compound & theory & valence offset (film less substrate) [eV] \\
\hline
orthorhombic yttrium scandate (001) covered by tetragonal magnesium fluoride (100) & ML-r2SCAN+rVV10 with HSE06 band edges & -3.20 \\
P-3m1 Li2CeP2(0001) on Pbam Ca2SnO4(010) & ML-r2SCAN+rVV10 with HSE06 band edges & 2.36 \\
trigonal bismuth phosphate (0001) covered by monoclinic vanadium pentoxide (001) & ML-r2SCAN+rVV10 with HSE06 band edges & -1.81 \\
rhombohedral calcium carbonate (10$\bar{1}$1) covered by cubic lead sulfide (100) & ML-r2SCAN+rVV10 with HSE06 band edges & 2.97 \\
Fm-3m ZrO2(110) on P-3m1 SrMg2Bi2(0001) & ML-r2SCAN+rVV10 with HSE06 band edges & -4.54 \\
orthorhombic copper selenophosphate (010) covered by cubic lithium oxide (111) & ML-r2SCAN+rVV10 with HSE06 band edges & -0.52 \\
cubic calcium selenide (100) covered by monoclinic manganese phosphorus trisulfide (001) & ML-r2SCAN+rVV10 with HSE06 band edges & -1.77 \\
cubic potassium magnesium fluoride (100) covered by cubic lithium telluride (111) & ML-r2SCAN+rVV10 with HSE06 band edges & 5.36 \\
I41/amd TiO2(112) on Fdd2 PtF4(110), fit 3 & ML-r2SCAN+rVV10 with HSE06 band edges & -0.20 \\
P63/mmc MoSe2(0001) on F-43m GaAs(111)B & ML-r2SCAN+rVV10 with HSE06 band edges & -0.85 \\
tetragonal Sr$_{3}$Ti$_{2}$O$_{7}$ (001) covered by cubic rubidium iodide (110) & ML-r2SCAN+rVV10 with HSE06 band edges & -0.76 \\
Fm-3m RbF(100) on P-3m1 CaMg2Bi2(01-11), fit 2 & ML-r2SCAN+rVV10 with HSE06 band edges & -6.60 \\
cubic cobalt chromite (100) covered by cubic ScNiBi (110) & ML-r2SCAN+rVV10 with HSE06 band edges & 2.16 \\
trigonal tellurium (10$\bar{1}$0) covered by tetragonal zinc germanium arsenide (110) & ML-r2SCAN+rVV10 with HSE06 band edges & -0.22 \\
Pnma Ca2SiO4(100) on P42/mnm TiO2(110) & ML-r2SCAN+rVV10 with HSE06 band edges & 0.38 \\
tetragonal AlGaAs$_{2}$ (112) [zincblende (110)] covered by orthorhombic Sr$_{3}$SiO (001), lattice match 4 & ML-r2SCAN+rVV10 with HSE06 band edges & 1.03 \\